Learned estimates of DFT results for known or invented materials:

crystal & space group & system & method & result \\
\hline
HfZrNb14 & Cmmm & Nb–Hf exchange defect, charge: 0 & ML-DFT (r2SCAN) & antisite pair formation energy (nearby sites) -0.10 eV \\
monolayer HfSe2 in contact with TiTe2 & - & - & ML-r2SCAN+rVV10 & unrelaxed work of adhesion 0.26 J/m² \\